Estimated by a model fitted to DFT

[ML-estimated r²SCAN+rVV10] Ag (111)/SrMoO₄ (112) stack (remark: this method failed a lab check: a work of adhesion's change between two substrates): work of interfacial separation per unit area = 0.6 J/m^2
[ML-estimated r²SCAN+rVV10] YMg (110)/Ti₃AlC (100) interface: interface separation energy = 2.4 J/m^2
[ML-estimated r²SCAN+rVV10] YGe₃ (010)/Sr₂SnS₄ (010) interface (remark: this method failed a lab check: work of separation): interface separation energy = 1.4 J/m^2
[ML-estimated r²SCAN+rVV10] HfB₂ (11-20)/Au (100) interface: interface separation energy = 3.3 J/m^2